Estimates from a network trained on simulations for materials that may not exist (not first-principles results):

cubic CsPbBr₃ (110)/rhombohedral Ba₂BiSbO₆ (0001) interface by ML-r2SCAN+rVV10 with HSE06 band edges -> valence-band offset (film minus the substrate) 0.77 eV
P63/mmc K3P(0001) on Fd-3m Mg2GeO4(111) by ML-r2SCAN+rVV10 with HSE06 band edges -> valence-band offset (film minus the substrate) 3.24 eV
cubic PbS (100)/cubic GaAs (110) interface, fit 2 by ML-r2SCAN+rVV10 with HSE06 band edges -> valence-band offset (film minus the substrate) -0.01 eV
rock-salt LiH (100)/hexagonal CaP (101̄0) interface by ML-r2SCAN+rVV10 with HSE06 band edges -> valence-band offset (film minus the substrate) -2.22 eV
skutterudite CoSb₃ (110)/cubic BaF₂ (110) interface by ML-r2SCAN+rVV10 with HSE06 band edges -> valence-band offset (film minus the substrate) 5.50 eV
Fd-3m Ge(110) on R-3m Ba3As2O8(0001) by ML-r2SCAN+rVV10 with HSE06 band edges -> valence-band offset (film minus the substrate) 1.57 eV
Cmc21 Ag2GeS3(010) on R-3m YOF(01-12), fit 2 by ML-r2SCAN+rVV10 with HSE06 band edges -> valence-band offset (film minus the substrate) 2.57 eV
cubic SiC₂N₄ (100)/orthorhombic Zn₂SnO₄ (100) [spinel (110)] interface by ML-r2SCAN+rVV10 with HSE06 band edges -> valence-band offset (film minus the substrate) 0.25 eV
rhombohedral NaErS₂ (101̄4)/NiP₂O₆ (210) (Pmna) interface by ML-r2SCAN+rVV10 with HSE06 band edges (remark: 4f levels left out) -> valence-band offset (film minus the substrate) 2.32 eV
cubic LaP (100)/cubic Si (110) interface, fit 2 by ML-r2SCAN+rVV10 with HSE06 band edges -> valence-band offset (film minus the substrate) 0.20 eV
α-B₆O (0001)/trigonal Se (101̄0) interface by ML-r2SCAN+rVV10 with HSE06 band edges -> valence-band offset (film minus the substrate) -1.96 eV
tetragonal Ag₂BaGeS₄ (001)/cubic KMgF₃ (100) interface by ML-r2SCAN+rVV10 with HSE06 band edges -> valence-band offset (film minus the substrate) 4.34 eV
Fdd2 TiP2S6(100) on F-43m SiGe(110) by ML-r2SCAN+rVV10 with HSE06 band edges -> valence-band offset (film minus the substrate) -1.56 eV
fluorite ThO₂ (111)/tetragonal CuGaS₂ (110) interface by ML-r2SCAN+rVV10 with HSE06 band edges -> valence-band offset (film minus the substrate) -2.41 eV
rhombohedral MoS₂ (0001)/monoclinic SrAl₄O₇ (100) interface by ML-r2SCAN+rVV10 with HSE06 band edges -> valence-band offset (film minus the substrate) 0.89 eV
cubic HfO₂ (110)/trigonal SrMg₂Sb₂ (0001) interface by ML-r2SCAN+rVV10 with HSE06 band edges -> valence-band offset (film minus the substrate) -3.88 eV